Machine-learning estimates, not calculations

Fm-3m Rb2O(110) on Pm-3m SrTiO3(110) | surrogate r2SCAN+rVV10 | interface separation energy: 0.74 J m-2
gold(I) iodide (001) with a scandium trialuminide (111) overlayer | surrogate r2SCAN+rVV10 (remark: this method failed a lab check: work of separation) | interface separation energy: 0.41 J m-2
I-42m Cu2CdSiTe4(103) on Fm-3m LiBr(100) | surrogate r2SCAN+rVV10 | interface separation energy: 0.2 J m-2
gallium arsenide (100) with a MgMoN$_2$(10$\bar{1}$2) overlayer | surrogate r2SCAN+rVV10 | interface separation energy: 1.61 J m-2
Ti$_2$GaN(0001) with a nickel antimonide (10$\bar{1}$1) overlayer | surrogate r2SCAN+rVV10 | interface separation energy: 3.84 J m-2
chromium tribromide (0001) with a titanium disilicide (001) [Fddd] overlayer | surrogate r2SCAN+rVV10 (remark: this method failed a lab check: work of separation) | interface separation energy: 0.44 J m-2
niobium disilicide (0001) with a Cu$_2$SnTe$_3$(010) overlayer | surrogate r2SCAN+rVV10 | interface separation energy: 1.56 J m-2
I4/mmm Li2CN2(101) on Cmc21 K2S3(100) | surrogate r2SCAN+rVV10 | interface separation energy: 0.28 J m-2
Cr$_5$B$_3$(101) with a VIr$_3$(110) overlayer | surrogate r2SCAN+rVV10 | interface separation energy: 5.59 J m-2
BaNb$_7$O$_9$(001) with a MgCu$_2$(110) overlayer | surrogate r2SCAN+rVV10 | interface separation energy: 1.54 J m-2
germanium(100) with a palladium(111) overlayer | surrogate r2SCAN+rVV10 (remark: this method failed a lab check: work of separation) | interface separation energy: 3.16 J m-2
La$_4$Ti$_3$O$_{12}$(10$\bar{1}$4) with an aluminum arsenide (100) overlayer | surrogate r2SCAN+rVV10 | interface separation energy: 2.06 J m-2
titanium dioxide (101) [I4$_1$/amd] with a strontium zinc oxide (100) overlayer | surrogate r2SCAN+rVV10 | interface separation energy: 0.76 J m-2
bismuth metasilicate (100) with a copper diselenide (010) overlayer | surrogate r2SCAN+rVV10 (remark: this method failed a lab check: work of separation) | interface separation energy: 0.38 J m-2
hafnium diboride (11$\bar{2}$0) with a Co$_2$MnAl(111) overlayer | surrogate r2SCAN+rVV10 | interface separation energy: 4.7 J m-2
NdPt$_2$(100) with a TiTc(111) overlayer | surrogate r2SCAN+rVV10 | interface separation energy: 4.05 J m-2
iridium(100) with a dititanium carbide (100) overlayer | surrogate r2SCAN+rVV10 | interface separation energy: 5.27 J m-2
terbium nitride (100) with a NbGa$_3$(101) overlayer | surrogate r2SCAN+rVV10 (remark: this method failed a lab check: work of separation) | interface separation energy: 1.86 J m-2
Ccce AuSn4(001) on P-3m1 SnSe2(0001) | surrogate r2SCAN+rVV10 (remark: this method failed a lab check: work of separation) | interface separation energy: 0.49 J m-2
Sc$_4$C$_3$(110) with a trigonal germanium dioxide (10$\bar{1}$1) overlayer | surrogate r2SCAN+rVV10 | interface separation energy: 3.58 J m-2
aluminum nitride (10$\bar{1}$0) with a beryllium fluoride (10$\bar{1}$0) overlayer | surrogate r2SCAN+rVV10 | interface separation energy: 2.26 J m-2
calcium magnesium nitride (10$\bar{1}$1) with a copper germanide (100) overlayer | surrogate r2SCAN+rVV10 (remark: this method failed a lab check: work of separation) | interface separation energy: 1.14 J m-2
Pnma HfSi(210) on Fm-3m NdTe(100) | surrogate r2SCAN+rVV10 | interface separation energy: 1.31 J m-2
RbTbSe$_2$(10$\bar{1}$1) with a technetium(10$\bar{1}$1) overlayer | surrogate r2SCAN+rVV10 (remark: this method failed a lab check: work of separation) | interface separation energy: 1.34 J m-2